| Compound | Space group | Case | Method | Remark | Result |
|---|---|---|---|---|---|
| tetragonal Ti3Cu4 | I4/mmm, tetragonal | neutral Cu vacancy, Cu-rich | ML-r²SCAN | - | defect formation energy 1.37 eV |
| orthorhombic GaAl2BiSb2 | Imm2, orthorhombic | - | ML-r2SCAN+rVV10 | - | shear modulus G 30.8 GPa |
| tetragonal WNi | P4/nmm, tetragonal | (001) facet | ML-PBEsol | - | WF 4.92 eV |
| amorphous Ti0.51Al0.41Ge0.08O1.795 | - | - | an ML model of a learned potential | - | volumetric mass density 3.81 g/cm^3 |
| ω-Hf | - | single copper impurity atom | ML-r²SCAN | - | impurity solution energy relative to its pure element 0.66 eV |
| amorphous Au55Si22B14Ca9 oxide | - | - | ML-r2SCAN with HSE06's shift | a learned potential made the glass; this method failed a lab check | predicted Tauc band gap 3.49 eV |
| rhombohedral Ca3NdTbTi3Ni2 | R3m, rhombohedral | - | ML-r²SCAN | - | bulk modulus 37.3 GPa |
| orthorhombic K3InSb2 | Ibam, orthorhombic | interchange of one Sb atom and one K atom, charge: 0 | ML-r2SCAN+rVV10 | - | total energy change on exchanging the positions of two nearby atoms 2.49 eV |
| cubic ZrPdPb | F-43m, cubic | (100) facet, from the bulk band edges | ML-HSE06 | - | valence band maximum below the vacuum level 4.19 eV |
| Zr3In/GaSb(001) | - | - | ML-r²SCAN | - | energy per unit interface area -0.03 J m-2 |
| orthorhombic BiAl2GeO8 | Cmmm, orthorhombic | - | ML-r²SCAN | - | bulk modulus 213 GPa |
| Ge(110) (Fd-3m)/Pr2O3(0001) (P-3m1) interface | - | - | ML-r2SCAN+rVV10 | this method failed a lab check | separation work 1.00 J m-2 |